{"formula": "CsSi3H3O3 in bilayer form", "xc": "ML-r²SCAN+rVV10", "remark": "this method failed a lab check", "energy per unit area required to separate the layers [J m⁻²]": 0.211}